Approximate values from a learned model (not calculations)

When LuGeS3 (space group P-31m) is calculated with ML-r2SCAN+rVV10, without spin-orbit coupling, over all directions, the m_e* is 0.59 m₀.

We ran ML-r2SCAN+rVV10 on Ce(001) on YTaO4(−111) (M′-fergusonite structure) (remark: this method failed a lab check) and found that its reversible work per unit area to separate the interface into two free surfaces is 1.56 J m⁻².

When Ga3Al on top of amorphous HfO2, with 4.5 O/nm² at the interface is calculated with ML-r2SCAN (remark: a learned potential made the glass; this method failed a lab check), the effective work function is 3.96 eV.

When Zn0.6875Mg0.3125S0.125Se0.875/Si0.78125Ge0.21875 on Ge(110) is calculated with ML-HSE06 with spin–orbit coupling (remark: this method failed a lab check), the conduction-band offset (second layer minus the first layer) is -0.32 eV.

When the PrRh4Ge2(010) surface (space group Cmmm) is calculated with ML-r2SCAN, the WF is 2.50 eV.

We ran ML-r2SCAN on the Mn3FeIn2S2(0001) surface (space group P3m1) and found that its surface formation energy is 0.69 J m⁻².

We ran ML-r2SCAN+rVV10 on RhSb2 (space group Pa-3) and found that its shear modulus of elasticity is 48.1 GPa.

When NaBi2 (space group I41/a) is calculated with ML-PBEsol, the electrical resistivity at 300 K is 79 μΩ·cm.

We ran ML-r2SCAN+rVV10 with HSE06 band edges on the interface between K (110) and molybdite-type MoO3 (100) and found that its n-type Schottky barrier height is 0.26 eV.

We ran ML-r2SCAN on CaFe2(BO3)2 (space group P-1) (temperature: 300 K) and found that its k_L (no isotope scattering) is 4.2 W/(m·K).

When the interface between Cu (111) and SiO2 (111) (α-cristobalite type) is calculated with ML-r2SCAN+rVV10 (remark: this method failed a lab check), the reversible work per unit area to separate the interface into two free surfaces is 0.64 J m⁻².

When S0.75As0.25 glass is calculated with an ML model of a learned potential, the specific mass is 2.58 g/cm^3.